Properties predicted by machine learning for known or invented materials:

Formula; Functional; Remark; Threshold shift [V]
a-SiO2/a-HfO2 (oxide layer: 75% Po + 25% Be); ML-r2SCAN; "a learned potential made the glass; this method failed a lab check; the HfO2 is largely crystalline"; -0.78